Throughout this document, values are a machine-learned model's estimates of what the named functional would produce, not calculations or measurements. Some random noise has been added.

For reference, the ML-estimated HSE06 pair dissociation energy (energy needed to split the neutral pair into isolated neutral defects) for a complex of an extra B atom between lattice sites and one Ag atom in place of a host Ga atom at nearest-neighbour separation in GaSb (F-43m) is 1.9 eV.
The predicted defect binding energy (pair and separate parts all uncharged, positive means bound) for the nearest-neighbour configuration of Fe at an interstitial site and interstitial Au in θ-Al2O3, using ML-estimated HSE06, is 2.5 eV.
ML-estimated HSE06 puts the defect-defect binding energy for Al2O3 (R-3c) with Ta occupying one Al site sitting right next to an extra F atom between lattice sites (remark: all defects neutral) at about 7.34 eV.
The table lists the ML-estimated HSE06 binding energy (neutral pair relative to its separate neutral parts, positive if bound) for a single O vacancy paired with one Bi atom in place of a host O atom at nearest-neighbour distance in LaAlO3 as 4.3 eV.
